Estimated by a model fitted to DFT

| Formula | Symmetry | System | Theory | Remark | Result |
|---|---|---|---|---|---|
| fluorite calcium fluoride | - | N atom occupying a F lattice site adjacent to a Zn atom occupying a Ca lattice site | ML-estimated hybrid DFT (HSE06) | - | association energy (neutral defects, energy cost of separating the pair) 1.14 eV |
| zinc blende ZnSe | F-43m | Hf atom occupying a Zn lattice site adjacent to a Ti atom occupying a Zn lattice site | ML-estimated hybrid DFT (HSE06) | - | association energy ((Hf$_{\mathrm{Zn}}$–Ti$_{\mathrm{Zn}}$)$^{2+}$ formed from Hf$_{\mathrm{Zn}}^{2+}$ + Ti$_{\mathrm{Zn}}^{0}$, energy cost of separating the pair) 0.27 eV |
| monoclinic zirconium dioxide | - | F interstitial adjacent to a native O interstitial | ML-hybrid DFT (HSE06) | - | association energy (neutral defects, energy cost of separating the pair) 0.46 eV |
| zinc blende gallium(III) arsenide | F-43m | B atom occupying a Ga lattice site adjacent to a Zr atom occupying a Ga lattice site | ML-hybrid DFT (HSE06) | - | association energy (Fermi energy at the valence band edge, energy cost of separating the pair) 0.03 eV |
| 3C-SiC | F-43m | Cl on C's site next to a vacancy of C | ML-estimated hybrid DFT (HSE06) | - | association energy (Fermi energy at mid-gap, energy cost of separating the pair) -0.03 eV |
| wurtzite aluminum nitride | - | Fe atom occupying an Al lattice site adjacent to a Hf atom occupying an Al lattice site | estimated hybrid DFT (HSE06) | - | association energy (Fermi energy at mid-gap, energy cost of separating the pair) 0.27 eV |
| corundum (aluminum oxide) | - | K atom occupying an Al lattice site adjacent to a Li atom occupying an Al lattice site | surrogate hybrid DFT (HSE06) | - | association energy ((K$_{\mathrm{Al}}$–Li$_{\mathrm{Al}}$)$^{4-}$ formed from K$_{\mathrm{Al}}^{2-}$ + Li$_{\mathrm{Al}}^{2-}$, energy cost of separating the pair) -1.34 eV |
| diamond-cubic germanium | Fd-3m | substitutional Sb atom adjacent to a Mn interstitial | estimated hybrid DFT (HSE06) | shallow levels aren't counted | double donor level (2+/+) above E$_v$ 0.36 eV |
| diamond (carbon) | - | H interstitial adjacent to a vanadium interstitial | ML-predicted hybrid DFT (HSE06) | - | association energy ((H$_{\mathrm{i}}$–vanadium$_{\mathrm{i}}$)$^{2+}$ formed from H$_{\mathrm{i}}^{0}$ + vanadium$_{\mathrm{i}}^{2+}$, energy cost of separating the pair) 1.6 eV |
| baddeleyite-type hafnia | - | Br atom occupying an O lattice site adjacent to a Ni interstitial | ML-hybrid DFT (HSE06) | - | association energy ((Br$_{\mathrm{O}}$–Ni$_{\mathrm{i}}$)$^{-}$ formed from Br$_{\mathrm{O}}^{-}$ + Ni$_{\mathrm{i}}^{0}$, energy cost of separating the pair) 0.91 eV |
| diamond cubic silicon | - | substitutional In atom adjacent to a substitutional Zn atom | ML-predicted hybrid DFT (HSE06) | - | association energy ((In$_{\mathrm{Si}}$–Zn$_{\mathrm{Si}}$)$^{-}$ formed from In$_{\mathrm{Si}}^{-}$ + Zn$_{\mathrm{Si}}^{0}$, energy cost of separating the pair) 1.09 eV |
| wurtzite GaN | P63mc | interstitial Mn next to interstitial Mn | ML-hybrid DFT (HSE06) | - | association energy ((Mn$_{\mathrm{i}}$–Mn$_{\mathrm{i}}$)$^{+}$ formed from Mn$_{\mathrm{i}}^{0}$ + Mn$_{\mathrm{i}}^{+}$, energy cost of separating the pair) 1.08 eV |
| rock salt magnesia | - | F atom occupying an O lattice site adjacent to a N interstitial | surrogate hybrid DFT (HSE06) | - | association energy ((F$_{\mathrm{O}}$–N$_{\mathrm{i}}$)$^{+}$ formed from F$_{\mathrm{O}}^{+}$ + N$_{\mathrm{i}}^{0}$, energy cost of separating the pair) 0.23 eV |
| rutile stannic oxide | - | migration of the Mo interstitial, singly positive | ML-hybrid DFT (HSE06) | - | migration barrier 0.99 eV |
| cubic scandia | - | Mg atom occupying a Sc lattice site adjacent to a Co interstitial | ML-hybrid DFT (HSE06) | shallow levels aren't counted | acceptor ionization energy (0/−) 5.03 eV |
| β-gallium(III) oxide | - | Be atom occupying a Ga lattice site adjacent to a Sc atom occupying a Ga lattice site | ML-estimated hybrid DFT (HSE06) | - | association energy ((Be$_{\mathrm{Ga}}$–Sc$_{\mathrm{Ga}}$)$^{0}$ formed from Be$_{\mathrm{Ga}}^{0}$ + Sc$_{\mathrm{Ga}}^{0}$, energy cost of separating the pair) 0.09 eV |